Calculated results with some random noise added

| compound | case | theory | remark | result |
|---|---|---|---|---|
| monoclinic ZrO2 | nearest-neighbour pair of the Sr-on-Zr substitution and a single Nb atom replacing Zr | approximate HSE06 | the host may rearrange around Nb_Zr–Sr_Zr(+1); the host may rearrange around Sr_Zr(0) | reaction energy gain for Nb_Zr(+1) + Sr_Zr(0) → Nb_Zr–Sr_Zr(+1) 0.43 eV |
| α-Al2O3 | N_O-V_O complex | approximate HSE06 | - | binding energy of the +4 complex -0.04 eV |